Estimates for ideal, clean interfaces

formula; method; remark; result
Fm-3m NiSi2(110) on P6/mmm ZrB2(0001); ML-estimated r2SCAN+rVV10; -; interface separation energy 4.04 J/m^2
ScNi2(110) (Fd-3m)/Co2MnSi(110) (Fm-3m); ML-estimated r2SCAN+rVV10; -; interface separation energy 4.06 J/m^2
Ru(0001) on Ta3N5(011) (pseudobrookite structure); ML-estimated r2SCAN+rVV10; this method failed its lab check; work of interfacial separation per unit area 2.14 J/m^2
Ga2AsP(112) (P-4m2) [zincblende (110)]/YCrO3(001) (Pnma); ML-estimated r2SCAN+rVV10; -; interface separation energy 1.61 J/m^2
SrTl(110) (Pm-3m)/Ti(10-10) (P63/mmc); ML-estimated r2SCAN+rVV10; -; interface separation energy 2.12 J/m^2
CuAlO2(10-10) (P63/mmc)/CaZrO3(010) (Pnma); ML-estimated r2SCAN+rVV10; -; interface separation energy 1.06 J/m^2
TaN(10-10) (P-6m2)/PdSi(011) (Pnma); ML-estimated r2SCAN+rVV10; -; interface separation energy 1.52 J/m^2
Y2C(10-14) (R-3m)/Co2MnGa(100) (Fm-3m); ML-estimated r2SCAN+rVV10; -; interface separation energy 3.12 J/m^2
P-6m2 NbN(10-10) on P4/nmm BaZrN2(001); ML-estimated r2SCAN+rVV10; this method failed a lab check: work of separation; interface separation energy 1.18 J/m^2
HoMg(100) (Pm-3m)/YZn(100) (Pm-3m); ML-estimated r2SCAN+rVV10; -; interface separation energy 2.42 J/m^2
Pm-3m YAg(100) on I4/mcm W5Si3(110); ML-estimated r2SCAN+rVV10; -; interface separation energy 3.37 J/m^2
Fm-3m Rh(100) on I4/mcm Nb5Si3(100); ML-estimated r2SCAN+rVV10; -; interface separation energy 5.34 J/m^2
Ti2InN(0001) (P63/mmc)/Rb2PtS2(011) (Immm); ML-estimated r2SCAN+rVV10; this method failed a lab check: work of separation; interface separation energy 1.97 J/m^2
Pb(111) (Fm-3m)/TiC(100) (Fm-3m); ML-estimated r2SCAN+rVV10; -; interface separation energy 1.32 J/m^2
Fm-3m ThO2(110) on Fm-3m CaF2(110); ML-estimated r2SCAN+rVV10; -; interface separation energy 1.97 J/m^2
LaNbO4(22-1) (C2/c)/Sr2PdO3(001) (Immm); ML-estimated r2SCAN+rVV10; -; interface separation energy 1.07 J/m^2
CoSi(100) (P213)/NbP(101) (I41md); ML-estimated r2SCAN+rVV10; -; interface separation energy 3.24 J/m^2
Cs2PbCl6(100) (Fm-3m)/Ca2Ta2O7(100) (Fd-3m); ML-estimated r2SCAN+rVV10; -; interface separation energy 0.69 J/m^2
Pm-3m YPd3(111) on Cmcm YGe(010); ML-estimated r2SCAN+rVV10; -; interface separation energy 2.52 J/m^2
Mo3Si(111) (Pm-3n)/In(101) (I4/mmm); ML-estimated r2SCAN+rVV10; -; interface separation energy 2.84 J/m^2
LuRh2(100) (Fd-3m)/Gd3NbO7(010) (Cmcm); ML-estimated r2SCAN+rVV10; this method failed a lab check: work of separation; interface separation energy 2.13 J/m^2
Pm-3m LaPd3(111) on C2/m Ni3Sn4(100); ML-estimated r2SCAN+rVV10; -; interface separation energy 2.7 J/m^2
Hf(10-10) (P63/mmc)/RbF(100) (Fm-3m); ML-estimated r2SCAN+rVV10; this method failed a lab check: work of separation; interface separation energy 0.97 J/m^2
F-43m CdTe(110) on P-31m CdAs2O6(10-10); ML-estimated r2SCAN+rVV10; -; interface separation energy 0.54 J/m^2